ML-r2SCAN+rVV10 predicts that amorphous Sn70Ge24Hf6 oxide (remark: a learned potential made the glass) has a formation energy per atom of -1.8 eV atom⁻¹.
ML-r2SCAN+rVV10 gives amorphous Mg$_{0.55}$B$_{0.45}$O$_{1.23}$ (remark: a learned potential made the glass) a formation energy per atom of -2.8 eV atom⁻¹.
ML-r2SCAN+rVV10 predicts that amorphous Hf$_{0.47}$Al$_{0.32}$Zr$_{0.21}$O$_{1.84}$ (remark: a learned potential made the glass) has a formation energy per atom of -3.6 eV atom⁻¹.
ML-DFT (r2SCAN) gives amorphous C$_{0.49}$B$_{0.34}$Hf$_{0.17}$ (remark: a learned potential made the glass) a formation energy per atom of -0.2 eV atom⁻¹.
ML-r2SCAN+rVV10 predicts that amorphous aluminum strontium oxynitride (Sr/(Al+Sr) = 0.42, N/(N+O) = 0.31) (remark: a learned potential made the glass) has a formation energy per atom of -2.6 eV atom⁻¹.
ML-DFT (r2SCAN) predicts that Co$_{0.6}$B$_{0.16}$Fe$_{0.15}$Cr$_{0.09}$ glass (remark: a learned potential made the glass) has a formation energy per atom of 0.1 eV atom⁻¹.
ML-r2SCAN+rVV10 predicts that amorphous Y$_{0.43}$Zr$_{0.35}$Si$_{0.19}$Hf$_{0.03}$O$_{1.78}$ (remark: a learned potential made the glass) has a formation energy per atom of -3.6 eV atom⁻¹.
ML-r2SCAN+rVV10 gives amorphous Zn37Ga35In16Sn12 oxide (remark: a learned potential made the glass) a formation energy per atom of -1.8 eV atom⁻¹.
ML-r2SCAN+rVV10 predicts that amorphous Hf46P31Ta23 oxide (remark: a learned potential made the glass) has a formation energy per atom of -3.1 eV atom⁻¹.
ML-DFT (r2SCAN) predicts that Co$_{0.73}$B$_{0.2}$C$_{0.07}$ glass (remark: a learned potential made the glass) has a formation energy per atom of 0.1 eV atom⁻¹.
ML-r2SCAN+rVV10 predicts that amorphous Nb$_{0.53}$W$_{0.27}$Ti$_{0.2}$O$_{2.54}$ (remark: a learned potential made the glass) has a formation energy per atom of -2.7 eV atom⁻¹.
ML-r2SCAN+rVV10 predicts that amorphous Hf$_{0.88}$Si$_{0.12}$O$_x$ (remark: a learned potential made the glass) has a formation energy per atom of -3.6 eV atom⁻¹.
ML-r2SCAN+rVV10 predicts that amorphous Ti80La20 oxide (remark: a learned potential made the glass) has a formation energy per atom of -3.5 eV atom⁻¹.
ML-r2SCAN+rVV10 predicts that amorphous Ge$_{0.34}$Te$_{0.27}$Sb$_{0.23}$P$_{0.16}$ (remark: a learned potential made the glass) has a formation energy per atom of 0.1 eV atom⁻¹.
ML-r2SCAN+rVV10 predicts that amorphous Ta$_{0.81}$Ge$_{0.11}$Ti$_{0.08}$O$_{2.41}$ (remark: a learned potential made the glass) has a formation energy per atom of -2.9 eV atom⁻¹.
ML-r2SCAN+rVV10 predicts that amorphous Y$_{0.49}$Zr$_{0.34}$P$_{0.17}$O$_{1.84}$ (remark: a learned potential made the glass) has a formation energy per atom of -3.6 eV atom⁻¹.
ML-r2SCAN+rVV10 predicts that amorphous Te$_{0.59}$Sb$_{0.21}$As$_{0.15}$S$_{0.05}$ (remark: a learned potential made the glass) has a formation energy per atom of 0.0 eV atom⁻¹.
ML-r2SCAN+rVV10 gives amorphous SnInGaO$_x$ (Sn:In:Ga = 42:38:20) (remark: a learned potential made the glass) a formation energy per atom of -1.8 eV atom⁻¹.
ML-r2SCAN+rVV10 predicts that amorphous aluminum tungsten oxynitride (W/(Al+W) = 0.09, N/(N+O) = 0.28) (remark: a learned potential made the glass) has a formation energy per atom of -2.6 eV atom⁻¹.
ML-DFT (r2SCAN) gives Ni$_{0.81}$Pt$_{0.13}$Fe$_{0.06}$ glass (remark: a learned potential made the glass) a formation energy per atom of 0.1 eV atom⁻¹.
ML-r2SCAN+rVV10 gives amorphous Hf36Al35La29 oxynitride with 43% N (remark: a learned potential made the glass) a formation energy per atom of -2.7 eV atom⁻¹.
ML-r2SCAN+rVV10 predicts that amorphous Zr50Ti27Al15Nb8 oxide (remark: a learned potential made the glass) has a formation energy per atom of -3.4 eV atom⁻¹.
ML-r2SCAN+rVV10 predicts that amorphous Zr$_{0.8}$Ta$_{0.12}$Al$_{0.08}$O$_{2.02}$ (remark: a learned potential made the glass) has a formation energy per atom of -3.6 eV atom⁻¹.
ML-DFT (r2SCAN) predicts that amorphous Ti51B17Fe19Zr13 (remark: a learned potential made the glass) has a formation energy per atom of -0.1 eV atom⁻¹.